TaVIr2 (P4/mmm)
functional: ML-r2SCAN
absorption of a small sphere in water (700 to 1350 nm): 4.89 μm²/μm³

TiAsN3 (C2/c, no. 15), at 300 K
functional: ML-r2SCAN
lattice thermal conductivity: 8.1 W/(m K)

CaNdGaCoO5 (P-1, no. 2)
functional: ML-r2SCAN
volume: 12.1 Å³/atom

RaZrF6 (Cmme, no. 67)
functional: ML-r2SCAN + spin-orbit coupling
valence spin splitting coefficient α: 0.0000 eV Å

YReC4 (Cmmm)
functional: ML-r2SCAN
resistivity times mean free path along worst axis: 38.8 ×10⁻¹⁶ Ω m²

Mn2W(CN)6 (P-31m, no. 162)
functional: ML-r2SCAN
distance to the next conduction band of its spin: 0.15 eV

C15 YPt2
functional: ML-r2SCAN
elastic constant (C44): 92.1 GPa

LaNb6In6 (P6/mmm, no. 191)
functional: ML-r2SCAN
resistivity times mean free path along best axis: 18.6 ×10⁻¹⁶ Ω m²